These calculated values have been blurred a little, so none is exact.

Approximate dielectric-dependent hybrid + spin-orbit coupling valence band offset (β-AlGaO$_3$ relative to β-Ga$_2$O$_3$) for the β-AlGaO$_3$–β-Ga$_2$O$_3$ heterointerface grown on β-Al$_{1.5}$In$_{0.25}$Ga$_{0.25}$O$_3$(010) (remark: this method failed a lab check: barrier for holes): about -0.02 eV.
If you need the valence band offset (AlP relative to In$_{0.75}$Ga$_{0.25}$P) for the AlP–In$_{0.75}$Ga$_{0.25}$P heterointerface grown on GaAs(001), approximate HSE06 + spin-orbit coupling gives about -0.58 eV.
Using approximate dielectric-dependent hybrid + spin-orbit coupling, we find that the valence band offset (β-AlIn$_{0.5}$Ga$_{0.5}$O$_3$ relative to β-Al$_{1.5}$In$_{0.5}$O$_3$) for the β-AlIn$_{0.5}$Ga$_{0.5}$O$_3$–β-Al$_{1.5}$In$_{0.5}$O$_3$ heterointerface grown on β-Al$_{1.5}$In$_{0.5}$O$_3$(001) (remark: this method failed a lab check: barrier for holes) is about 0.26 eV.
In the approximate HSE06 + spin-orbit coupling description of Al0.5625Ga0.4375As0.5P0.5/AlAs0.8125P0.1875 on GaP(001), the valence band offset (Al$_{0.5625}$Ga$_{0.4375}$As$_{0.5}$P$_{0.5}$ relative to AlAs$_{0.8125}$P$_{0.1875}$) is about -0.07 eV.
Here the valence band offset (KNbO$_3$ relative to Y$_{0.5}$Bi$_{0.5}$ScO$_3$) for the KNbO$_3$–Y$_{0.5}$Bi$_{0.5}$ScO$_3$ heterointerface grown on KTaO$_3$(001) is given by approximate dielectric-dependent hybrid + spin-orbit coupling as about -0.87 eV.
Question: For the Hg$_{0.5}$Mg$_{0.5}$Se$_{0.125}$Te$_{0.875}$–In$_{0.75}$Al$_{0.25}$As$_{0.125}$Sb$_{0.875}$ heterointerface grown on InSb(110), what is the valence band offset (Hg$_{0.5}$Mg$_{0.5}$Se$_{0.125}$Te$_{0.875}$ relative to In$_{0.75}$Al$_{0.25}$As$_{0.125}$Sb$_{0.875}$) in approximate HSE06 + spin-orbit coupling? Answer: -0.65 eV.
According to approximate HSE06 + spin-orbit coupling, the valence band offset (In$_{0.0625}$Al$_{0.5}$Ga$_{0.4375}$N relative to Al$_{0.25}$Ga$_{0.75}$N) for In0.0625Al0.5Ga0.4375N/Al0.25Ga0.75N on GaN(0001) (remark: this method failed a lab check: barrier for holes) equals -0.01 eV.
Within the approximate HSE06 + spin-orbit coupling approximation, the valence band offset (MgS$_{0.9375}$Se$_{0.0625}$ relative to Hg$_{0.625}$Zn$_{0.375}$S) for the MgS$_{0.9375}$Se$_{0.0625}$–Hg$_{0.625}$Zn$_{0.375}$S heterointerface grown on GaAs(001) takes the value -1.25 eV.
Approximate HSE06 + spin-orbit coupling predicts the valence band offset (AlAs relative to In$_{0.5}$Al$_{0.5}$As$_{0.25}$P$_{0.75}$) for the AlAs–In$_{0.5}$Al$_{0.5}$As$_{0.25}$P$_{0.75}$ heterointerface grown on GaAs(001) to be 0.11 eV.
The predicted valence band offset (PbTiO$_3$ relative to SrZr$_{0.75}$Sn$_{0.25}$O$_3$) for the PbTiO$_3$–SrZr$_{0.75}$Sn$_{0.25}$O$_3$ heterointerface grown on KTaO$_3$(001), using approximate dielectric-dependent hybrid + spin-orbit coupling, is about 1.73 eV.
